| formula | symmetry | method | remark | result |
|---|---|---|---|---|
| Fr$_2$Nb$_6$AsCl$_{18}$ | No. 148 | ML-r²SCAN+U | without LO-TO splitting | maximum zone-center phonon frequency (no LO-TO splitting) 361 cm⁻¹ |
| double-layer CoI$_2$ | - | ML-r²SCAN+rVV10 | this method failed a lab check | work of separation W$_{sep}$ 0.217 J/m2 |